Y2PtSn intermetallic (No. 225), (331)-oriented surface by ML-r²SCAN => E_vac − E_F 3.44 eV
(100)-oriented MgRuSbO6 surface (No. 102), from the bulk band edges by ML-HSE => ionisation energy 8.70 eV
C18H17IO3 (No. 12) by ML-r2SCAN+rVV10 => m_h 8.0 m₀
Ge/ZnS1−xTex (x = 0.625) heterojunction, strained to InP (110) by ML-HSE06 + SOC (remark: this method failed a lab check) => CBO (second layer − the first layer) 0.75 eV
MgTa2N4 (magnesium tantalum nitride) (No. 63) by ML-HSE (remark: without LO-TO splitting) => highest optical phonon frequency at Γ 882 cm-1
PdTe2–ML TiS3 interface by ML-r2SCAN+rVV10 with HSE06 band edges (remark: this method failed a lab check) => Schottky barrier to the conduction band 0.34 eV
amorphous B75La20Zr5 oxynitride with 35% N by ML-r2SCAN+rVV10 (remark: a learned potential made the glass) => E-modulus 75 GPa
Pt(001) on MoO2(100) (tugarinovite structure) by ML-r2SCAN+rVV10 (remark: this method failed a lab check) => work of separation 1.90 J m-2
K3NaW2O8 (potassium sodium tungsten oxide) (No. 15) by ML-r²SCAN => m_h 11.0 m₀
bilayer ZrTeI by ML-r2SCAN+rVV10 (remark: this method failed a lab check) => work of separation 0.275 J m-2
RhF2 (rhodium fluoride) (No. 14), V_{F}^× defect, under fluorine-rich conditions by ML-r2SCAN+U => E_f 4.11 eV
Ca(111) on TiSi(110) (FeB structure) by ML-r2SCAN+rVV10 (remark: this method failed a lab check) => work of separation 1.78 J m-2
Sr2CdP2 (Cmc21), (130) surface by ML-r²SCAN => DFT-r2SCAN H2O adsorption energy -0.82 eV
CaAsF7 (No. 2) by ML-r²SCAN => ion-clamped dielectric constant 2.07
glassy Si37C38N25 (ρ = 2.489 g/cm³) by ML-r2SCAN+rVV10 (remark: a learned potential made the glass) => E-modulus 200 GPa
RbKMgCl4 (rubidium potassium magnesium chloride) (No. 62) by ML-r²SCAN => estimated band gap E_g 5.67 eV